Task: estimate the ML-r²SCAN result for ScPt2Ga2 (P21/m, #11).
Answer: ε1 at 633 nm 5.0